Output of a DFT surrogate for known or invented materials (not simulated directly):

Task: estimate the ML-DFT-PBEsol result for the rubidium zirconium cobalt selenide RbZr₁₈Co₅Se₉ [#25].
Answer: resistivity at 300 K 122 μΩ cm

Task: estimate the ML-DFT-r2SCAN result for SrPtSb [Fm-3].
Answer: resistivity at 300 K 43.9 μΩ cm

Task: estimate the ML-PBEsol with spin–orbit coupling result for Mo₅Pt₄ intermetallic [#139].
Answer: resistivity at 300 K 34.2 μΩ cm

Q: What does ML-DFT-PBEsol give for Ba₆Ce₄VSn₄N₉ [#87]?
A: The resistivity at 300 K is 113 μΩ cm.

Q: What does ML-DFT-r2SCAN give for Ti3VC4 [Cmmm]?
A: The resistivity at 300 K is 24.4 μΩ cm.

Task: estimate the ML-DFT-r2SCAN result for YSn₂B₂Ge [#139].
Answer: resistivity at 300 K 22.8 μΩ cm

Task: estimate the ML-DFT-r2SCAN result for Fe2Co5Ga [R-3m].
Answer: resistivity at 300 K 6.1 μΩ cm

Task: estimate the ML-PBEsol with spin–orbit coupling result for the zirconium aluminum nitride Zr₃Al₂N [#123].
Answer: resistivity at 300 K 43.0 μΩ cm

Q: What does ML-DFT-r2SCAN give for the yttrium iron cobalt phosphide YFe₅₆Co₉P₉ [#119]?
A: The resistivity at 300 K is 51 μΩ cm.

Task: estimate the ML-DFT-r2SCAN result for the hafnium niobium boride Hf₃NbB₅ [#189].
Answer: resistivity at 300 K 10.6 μΩ cm

Q: What does ML-DFT-r2SCAN give for Zr₉Sc₃PoTe₄ [#1]?
A: The resistivity at 300 K is 154 μΩ cm.

Q: What does ML-DFT-r2SCAN give for Ni₂TaSn intermetallic [#225]?
A: The resistivity at 300 K is 49 μΩ cm.

Q: What does ML-DFT-r2SCAN give for the magnesium titanium nitride MgTi₂N₃ [#164]?
A: The resistivity at 300 K is 62 μΩ cm.

Task: estimate the ML-DFT-r2SCAN result for Sn₅Si₃O [#193].
Answer: resistivity at 300 K 43.8 μΩ cm

Task: estimate the ML-DFT-r2SCAN result for the cobalt selenide Co₁₇Se₂₀ [#2].
Answer: resistivity at 300 K 106 μΩ cm

Q: What does ML-DFT-PBEsol give for the europium carbide Eu₄C [#141]?
A: The resistivity at 300 K is 79 μΩ cm.